At the ML-r2SCAN level, NdRh4B (space group P6/mmm, hexagonal) shows a reflectivity for light of wavelength 550 nm of 61.6 %.
According to ML-r2SCAN, Sr2Ag4AuZn3 (space group P-4m2, tetragonal) has a reflectivity for light of wavelength 550 nm of 76.9 %.
At the ML-r2SCAN level, Mg3Sc2Ti6Ir3Rh6C11 (space group P1, triclinic) shows a reflectivity for light of wavelength 550 nm of 49.0 %.
According to ML-r2SCAN, BaYGa (space group C2/m, monoclinic) has a reflectivity for light of wavelength 550 nm of 49.4 %.